Predictions of a model fitted to DFT for materials that may not exist.

ML-r2SCAN+rVV10 gives triclinic CoDy6Se10 (space group P-1) a hole mass of 1.38 m₀. ML-r2SCAN, averaged at 300 K, over all directions gives Pr2TeF4 (space group R-3m) an average hole effective mass of 0.88 m₀. ML-DFT (r2SCAN) predicts that Sr3Sb2S8 (space group P-3m1) has a hole mass of 1.00 m₀. ML-DFT (r2SCAN) predicts that tetragonal CsF2 (space group I4/mmm) has a hole mass of 8.3 m₀. ML-DFT (r2SCAN) predicts that orthorhombic Mo3LiKO10 (space group Pnma) has a hole mass of 5.7 m₀. ML-r2SCAN+U gives monoclinic WO2Zn (space group Pc) a hole mass of 0.86 m₀. ML-DFT (r2SCAN) predicts that tetragonal BiCaO2I (space group I4mm) has a hole mass of 1.02 m₀. ML-r2SCAN+rVV10 gives K3Ta7O19 (space group P63/m) a hole mass of 3.9 m₀. ML-r2SCAN+U predicts that NiPtRh2O6 (space group R3) has a hole mass of 4.1 m₀. ML-HSE06 + spin-orbit coupling predicts that SrCaCdAsP (space group Cmc21) has a hole mass of 0.44 m₀. ML-DFT (r2SCAN) predicts that triclinic MgZr4O8 (space group P1) has a hole mass of 1.68 m₀. ML-r2SCAN+rVV10 gives tetragonal Sr2RaSbAs (space group I4mm) a hole mass of 0.70 m₀. ML-r2SCAN+rVV10 predicts that trigonal SrTa3I3Br4 (space group P3m1) has a hole mass of 4.2 m₀. ML-DFT (r2SCAN) gives Tl3CaCd2F9 (space group P-3m1) a hole mass of 2.68 m₀. ML-r2SCAN+rVV10 predicts that triclinic C11H16Cl2CuN4 (space group P-1) has a hole mass of 18.1 m₀. ML-DFT (r2SCAN) gives tetragonal CaB2O4 (space group P-42m) a hole mass of 2.85 m₀. ML-DFT (r2SCAN) predicts that Na3ZnB5O10 (space group P21/c) has a hole mass of 13.8 m₀. ML-r2SCAN+rVV10 predicts that hexagonal Ga3NClF11 (space group P63/m) has a hole mass of 22.0 m₀. ML-r2SCAN+rVV10 gives triclinic Nb2Fr2PoSe2Cl12 (space group P-1) a hole mass of 5.9 m₀. ML-DFT (r2SCAN) gives orthorhombic Ga2CuSbTe2 (space group F222) a hole mass of 0.36 m₀. ML-r2SCAN+rVV10 predicts that tetragonal NbOBr3 (space group P-421m) has a hole mass of 3.03 m₀. ML-r2SCAN+rVV10 predicts that monoclinic InCsP2Se6S (space group C2) has a hole mass of 1.62 m₀. ML-DFT (r2SCAN) predicts that orthorhombic ZnSb2O9P2 (space group Immm) has a hole mass of 1.93 m₀. ML-r2SCAN+U predicts that orthorhombic MoAl2ScO6 (space group Cmc21) has a hole mass of 9.4 m₀.